# Output of a DFT surrogate for known or invented materials (not simulated directly)

We ran ML-r²SCAN on the (001) tetragonal YbB3Pt3Au2 surface [I4/mmm] and found that its work function Φ is 4.89 eV.
We ran ML-r²SCAN on a crystalline Nb3ZrN4 electrode on a-HfSiO4 (remark: a learned potential made the glass) and found that its unrelaxed work of adhesion is 0.98 J/m^2.
When the antifluorite Na2O(110)/orthorhombic NiFe2O4(100) [spinel (110)] interface is calculated with ML-r2SCAN+rVV10 with HSE06 band edges, the VBO (film relative to the substrate) is -0.69 eV.
When trigonal Ca3SSe2 [P-3m1] is calculated with ML-r²SCAN, the ε∞ (r2SCAN) is 4.88.
We ran ML-HSE06 + spin-orbit coupling on the interface of CdS0.8125Te0.1875 with MgTe on InP(110) (remark: this method failed a lab check) and found that its CBO (second layer relative to the first layer) is 1.27 eV.
We ran ML-r2SCAN+rVV10 on amorphous Te69Ag26Ge5 (remark: a learned potential made the glass) and found that its modulus of elasticity in tension is 31.0 GPa.
When Ta43Co33Nb19C5 glass is calculated with ML-r²SCAN (remark: a learned potential made the glass; the modulus is about 15% above a fully relaxed glass's), the modulus of elasticity in tension is 149 GPa.
When monoclinic Ca2CrSbO6 [Cm] is calculated with ML-r2SCAN+U (remark: without LO-TO splitting), the highest phonon wavenumber at q = 0 (without LO–TO splitting) is 760 1/cm.
We ran ML-r2SCAN+rVV10 on V_{Ag}^0 in hexagonal KAgO [P6_3/mmc] (Ag-rich) and found that its E_form is 0.70 eV.
We ran ML-RPBE on the (111) orthorhombic V13Au3 surface [Amm2] and found that its E_ads(C) from RPBE is 0.48 eV.
We ran ML-r²SCAN on a largely disordered Al3Ir electrode on a-Al2O3 (remark: a learned potential made the glass) and found that its unrelaxed work of adhesion is 2.31 J/m^2.
When an amorphous SiO2/HfO2 gate stack with 3.6×10¹⁴ cations/cm² in its NdO_x dipole layer is calculated with ML-r²SCAN (remark: a learned potential made the glass; this method failed a lab check; the HfO2 is largely crystalline), the threshold voltage shift is -0.574 V.